Calculated results with some random noise added

Formula	System	Method	Ε(+1/0) above the valence band maximum [eV]
monoclinic HfO2	Sc_Hf-V_O pair	approximate HSE06	4.27